Estimates, from a fitted model

For each compound: ML-estimated band gap [eV]; ML-estimated Debye temperature θ_D [K]; ML-estimated thermal conductivity [W/(m K)]; ML-estimated highest phonon frequency [cm-1]; ML-estimated volume per atom [Å³]
Y3AsBr4O: 1.8, 207, 1.38, 461, 27.1
BaNd2HgS5: 2.2, 235, 0.81, 338, 25.0
CdGeP0.4As1.6: 0.9, 259, 2.98, 358, 24.2
tetragonal SrV2Cu2O8 (I4_1cd): 1.8, 379, 2.00, 941, 12.92
Li1.7Na0.3SeO4: 5.2, 400, 2.04, 966, 12.39
Sr1.8Ca0.2Cl2O: 5.8, 278, 1.65, 399, 23.4
rhombohedral Zn0.25Cu0.75NiO2 (R-3m): 2.0, 449, 5.0, 615, 9.85
CrInS3: 1.2, 288, 2.02, 377, 19.48